Estimates for ideal, clean interfaces

hexagonal Nb3Se4(11-20)/tetragonal Ta2Se(001) junction | surrogate r²SCAN+rVV10 | interfacial work of separation 0.32 J/m²